Crystal & Space group & Method & Abbe value \\
\hline
KBaPS₄ & Pnma & ML-r2SCAN+rVV10 shifted to the HSE06 gap & 21.9 \\